Calculated results with some random noise added

The lithium-carbon pair (Li_i–C_O) in baddeleyite-type hafnium dioxide was studied in approximate HSE, where its binding energy (positive if they attract) (C_O(-1) + Li_i(+1) → C_O–Li_i(0)) equals 0.62 eV.

Within approximate HSE, the fluorine-calcium pair (F_O–Ca_Al) in α-aluminium oxide [R-3c] is found to have a binding energy (positive if they attract) (Fermi level at the valence band's top) of 0.08 eV.

The cobalt-germanium pair (Co_i–Ge_Si) in diamond cubic elemental silicon was studied in approximate HSE, where its binding energy (positive if they attract) (between neutral defects) equals -0.22 eV.

Within approximate HSE, O on As's site next to Si on As's site in zinc-blende GaAs [F-43m] is found to have a binding energy (positive if they attract) (Fermi level at mid-gap) of 0.49 eV.

Within approximate HSE, the magnesium-carbon pair (Mg_Ga–C_N) in wurtzite gallium(III) nitride [P63mc] (remark: the host may rearrange around C_N(+3)) is found to have a binding energy (positive if they attract) (C_N(+3) + Mg_Ga(0) + h⁺ → C_N–Mg_Ga(+4)) of 3.7 eV.

Within approximate HSE, the strontium-lanthanum pair (Sr_Hf–La_Hf) in HfZrO4 (hafnium zirconate) [Pc] (ordered mixed crystal) (remark: the host may rearrange around La_Hf–Sr_Hf(-1)) is found to have a binding energy (positive if they attract) (La_Hf(-1) + Sr_Hf(0) → La_Hf–Sr_Hf(-1)) of 0.21 eV.

The zinc-beryllium pair (Zn_Ga–Be_Ga) in β-gallia [C2/m] was studied in approximate HSE (remark: the host may rearrange around Be_Ga–Zn_Ga(+1)), where its binding energy (positive if they attract) (Be_Ga(0) + Zn_Ga(+1) → Be_Ga–Zn_Ga(+1)) equals 0.74 eV.

The vacancy-oxygen pair (V_Si–O_C) in 3C-carborundum was studied in approximate HSE (remark: v_Si can rearrange into a lower defect), where its binding energy (positive if they attract) (between neutral defects) equals 5.29 eV.